Neural-network predictions for known or invented materials:

Calculations on monoclinic O4Pb (P2/m) with ML-DFT-r2SCAN yield a ρ_calc of 6.6 g cm⁻³. With ML-r²SCAN+rVV10, we obtain for cubic Ba6Bi2FN (Fm-3m) an imaginary dielectric function ε_2 (interband only) at 0.5 eV of 19.